# Neural-network predictions (not simulated directly)

| crystal | functional | remark | energy of formation ΔEf [eV atom⁻¹] |
|---|---|---|---|
| melt-quenched amorphous (SiO2)0.811(Y2O3)0.081(GeO2)0.108 | ML-r2SCAN+rVV10 | a learned potential made the glass | -2.95 |